Estimated by a model fitted to DFT

{"compound": "P63/mmc AgCoO2(0001) on Cmcm CsCuO(110)", "method": "ML-predicted r2SCAN+rVV10", "work of separation (WoS) [J/m2]": 1.11}
{"compound": "rhombohedral TlErS2(0001)/cubic CaO(100) junction", "method": "ML-predicted r2SCAN+rVV10", "work of separation (WoS) [J/m2]": 0.24}
{"compound": "Pm-3m BaNbO3(110) on C2/m TaAs2(20-1)", "method": "ML-predicted r2SCAN+rVV10", "work of separation (WoS) [J/m2]": 1.2}
{"compound": "orthorhombic NiGe(001)/β-Mo2N(001) junction", "method": "ML-predicted r2SCAN+rVV10", "work of separation (WoS) [J/m2]": 2.91}
{"compound": "R-3m Ti8C5(01-12) on P42/mnm GeO2(100)", "method": "ML-predicted r2SCAN+rVV10", "remark": "this method failed a lab check: work of separation", "work of separation (WoS) [J/m2]": 2.7}
{"compound": "cubic TaC(100)/AuCu3-type TmIn3(110) junction", "method": "ML-predicted r2SCAN+rVV10", "work of separation (WoS) [J/m2]": 1.73}
{"compound": "In(101) on top of Mo5Si3(101)", "method": "ML-predicted r2SCAN+rVV10", "remark": "this method has passed no lab check, and failed one on pairs that react", "interfacial cleavage energy [J/m2]": 2.32}
{"compound": "Mo(110) on top of Pd2Si(0001)", "method": "ML-predicted r2SCAN+rVV10", "remark": "this method has passed no lab check, and failed one on pairs that react", "interfacial cleavage energy [J/m2]": 3.87}